Estimates, from a fitted model

For each compound: ML-estimated band gap E_g [eV]; ML-estimated ε_∞
K3MoS4Cl | 2.64 3.7
Mg0.25Mn0.75C2S2N2 | 3.96 3.7
GaN0.98P0.02 | 3.21 5.2
K3Y0.99Sm0.01P2S8 | 3.17 4.1
PbTi0.9Zr0.1O3 | 3.71 5.8
SiB1.2S0.8 | 2.01 7.7
NbGaGeS4 | 1.32 9
RbSnI2Br (Pm-3m) | 1.40 6.3
SCl4 | 3.26 3.7
GaAs0.48P0.52 | 2.00 10
Na4Sm2MnCl12 (R-3m) | 4.41 2.8
Ge5Al12Te26Bi2 | 0.97 10
K3NbSe4 | 2.52 4.2
CsK2CoBr5 | 3.22 2.8
Zn0.78Ga0.22O | 3.38 3.6
Na0.43K0.57SbSe2 | 1.51 7.4
Zn0.95Cu0.05Cl2 | 4.14 2.9
Al2Se2S (P-3m1) | 3.28 5.2
Cs2Hg0.75Zn0.25Se2H4O2 | 2.44 3.5
Cr6Si2PtO9 | 2.44 4.8
Y2HgO4 (C2/m) | 3.57 4.2
Y0.2Al0.8N | 4.48 4.7
AsGe2N3 | 2.69 5.9
Al0.8Rh0.2F3 | 4.25 2.0
NdZn2InO5 | 3.23 4.0
MgSiSb2 | 1.36 10
Li2SrO2 | 6.29 3.1
Sn0.5Mn2.5Nb6O11 | 0.88 8
Cs2HgSe1.96Te0.04 | 2.78 4.1
Be0.25Zn0.75O | 4.06 3.5
B0.75Al0.25As0.76Sb0.24 | 1.55 10
Sm0.37Y1.63S3 | 2.28 6.4